ML estimates for known or invented materials (not simulated directly):

With ML-r2SCAN+rVV10, we obtain for the (01-18) surface plane of ZnRb4P2 (space group R-3m) a surface energy of 0.3 J m-2.
With ML-r2SCAN+rVV10 with HSE06 band edges, we obtain for 1L MoSe2 contacted by TaS2 (remark: this method failed a lab check) a Φ_Bn of 1.8 eV.
Calculations on 73B2O3·27Ta2O5 glass with ML-r2SCAN with HSE06's shift (remark: a learned potential made the glass; this method failed a lab check) yield a predicted Tauc gap of 5.2 eV.
With ML-DFT-HSE06, we obtain for Si_As in CsAsSe2 (space group Pbca) (remark: further charges may be stable) an acceptor ionization energy (0/-) of 0.9 eV.
With ML-r2SCAN+rVV10 with HSE06 band edges, we obtain for Ca2AsI (10-14) [R-3m] on OsSb2 (110) [Pnnm] a valence-band offset (film minus the substrate) of 0.0 eV.
With ML-DFT-r2SCAN, we obtain for the RuPt/a-ZrO2 interface (remark: a learned potential made the glass; this method failed a lab check) an effective work function (EWF) of 4.8 eV.
With ML-r2SCAN with HSE06's shift, we obtain for amorphous Nb52La37Y11 oxide (remark: a learned potential made the glass; this method failed a lab check) a predicted Tauc gap of 4.6 eV.
With ML-r2SCAN+rVV10, we obtain for LaFe4Sb12 (space group Im-3) (remark: without LO-TO splitting) a top zone-centre optical mode of 249 cm-1.
Calculations on a bilayer of Nb2AgTe4 with ML-r2SCAN+rVV10 (remark: this method failed a lab check) yield a work of adhesion of 0.45 J m-2.
With ML-DFT-r2SCAN, we obtain for MgZnSe2 (space group P-4m2) an average LTC at room temperature excluding isotope scattering, from r2SCAN Boltzmann transport calculations of 15 W/(m K).
With ML-HSE06 + spin-orbit coupling, we obtain for the Zn0.25Cd0.5Mg0.25S/Ge heterojunction, coherently strained to (001)-oriented GaAs (remark: this method failed a lab check) a conduction-band offset (second layer minus the first layer) of 0.1 eV.
With ML-DFT-HSE06, we obtain for Cs2Be5O6 (space group P-4m2) a predicted VBM–CBM gap of 5.2 eV.
With ML-DFT-HSE06, we obtain for N_Ge in ordered Ge0.3125Si0.6875 (space group Cm) (remark: further charges may be stable) an acceptor ionization energy (0/-) of 0.7 eV.
With ML-DFT-HSE06, we obtain for BeAlSe3H (space group R3m) a predicted VBM–CBM gap of 2.7 eV.
With ML-r2SCAN+rVV10 with HSE06 band edges, we obtain for the Fe (110)/SrHfO3 (001) interface a Φ_Bn of 1.6 eV.
Calculations on In2Sr3O5Cl2 (space group Cmc2_1) with ML-r2SCAN+rVV10 yield a bulk modulus B of 77 GPa.
Calculations on neutral Va_Mg in Cr2ZnMg14CaO19 (space group Pma2) (under magnesium-rich conditions) with ML-DFT-r2SCAN yield a defect formation enthalpy ΔH_f of 4.6 eV.
Calculations on Rb3Al3As14P6 (space group C2) with ML-r2SCAN+rVV10 yield a bulk modulus B of 26 GPa.
Calculations on P-3m1 Sb2Te(0001) on P4/nmm Ba2OTe(001) with ML-r2SCAN+rVV10 with HSE06 band edges (remark: this method failed a lab check) yield a Φ_Bn of 1.8 eV.
Calculations on CaLaMg2In2 (space group R-3) with ML-DFT-r2SCAN yield a shear modulus of elasticity of 26 GPa.
Calculations on MoInAcO6 (space group R-3c) with ML-r2SCANh (remark: without LO-TO splitting) yield a top zone-centre optical mode of 774 cm-1.
Calculations on one europium and one yttrium atom with their lattice sites swapped in EuY2O2 (space group I4/mmm) (charge: 0) with ML-DFT-r2SCAN yield an antisite pair formation energy (nearby sites) of 1.2 eV.
With ML-DFT-r2SCAN, we obtain for the Ti2Pd3–6H-SiC (0001) interface an interfacial energy γ of 1.5 J m-2.
Calculations on the PbZrxTi1−xO3 (x = 0.75)/CaZrO3 heterojunction, coherently strained to (001)-oriented SrHf0.75Ti0.25O3 with an ML model of a dielectric-dependent hybrid + spin-orbit coupling (remark: this method failed a lab check) yield a valence-band offset (first layer minus the second layer) of 1.3 eV.